# Neural-network predictions

ML-GW (G0W0 from r²SCAN) predicts that KCsSeO₃ [P-3m1] has an estimated direct gap E_g^dir of 7.27 eV.
ML-r²SCAN gives SrPdS₂O₈ [R-3] a stiffness matrix element C12 of 45 GPa.
ML-r²SCAN predicts that SrNi4SbP2 [P4/mmm] has an intensity reflection coefficient at 650 nm of 58.4 %.
ML-r²SCAN with spin–orbit coupling gives PtCaO₈Te₂ [C2/m] a spin-splitting coefficient α_VB of 0.0000 eV Å.
ML-r²SCAN+U gives Mn₅Ba₅O₁₄ [Ama2] an effective mass of holes in the c direction of 11.9 m_0.
ML-r²SCAN gives Ir₆FeYb [P4/mmm] a smallest eigenvalue of the unscreened plasma frequency tensor of 3.61 eV.
ML-r²SCAN predicts that InRhCa₂ [Amm2] has a σ_abs/V for a small spherical nanoparticle in water at λ = 400–700 nm of 26.1 μm²/μm³.
ML-r²SCAN predicts that WBa₂O₃F₅ [P-3m1] has a cohesive energy per atom of 5.59 eV/atom.
ML-r²SCAN with HSE06's shift gives amorphous Ta₀.₅₈Al₀.₄₂O₂.₀₈ (remark: a learned potential made the glass; this method failed a lab check) an index of refraction (n) for 633 nm light of 1.933.
ML-r²SCAN gives AuCuSe₄ [P2/c] (300 K) a frequency ω at which the normalized cumulative κ_L reaches 90% of 69.9 1/cm.
ML-r²SCAN gives Sc9AgTe5P5 [P-1] a density of electronic states at ε_F of 0.316 per eV per atom.
ML-r²SCAN predicts that V₄NbY₅ [P4/mmm] has an absorptive part ε_2 of the interband dielectric function averaged from 800 to 2500 nm of 30.3.